Estimated by a model fitted to DFT

[ML-r2SCAN+rVV10] CaZn2P2(10-11) (P-3m1)/Si(100) (Fd-3m): work of separation = 1.2 J/m²
[ML-r2SCAN+rVV10] Ba2BiSbO6(10-14) (R-3)/BeS(110) (F-43m): work of separation = 1.7 J/m²
[ML-r2SCAN+rVV10] Fm-3m Au(111) on Pm-3m RuAl(100): work of separation = 3.3 J/m²
[ML-r2SCAN+rVV10] Pt2Si(101) (I4/mmm)/Nb2B3(010) (Cmcm): work of separation = 4 J/m²
[ML-r2SCAN+rVV10] Ta-terminated Ta2N(10−11) (ε-Fe2N structure) covered by Cu3Au(111) (remark: this method has passed no lab check, and failed one on pairs that react): work of separation = 3.8 J/m²
[ML-r2SCAN+rVV10] ZnTe(100) (F-43m)/TlBr(100) (Pm-3m): work of separation = 0.3 J/m²
[ML-r2SCAN+rVV10] NbB(111) (Cmcm)/Pt5Se4(001) (P21/c): work of separation = 2.7 J/m²
[ML-r2SCAN+rVV10] CdCN2(01-12) (R-3m)/TiO2(101) (P42/mnm): work of separation = 0.7 J/m²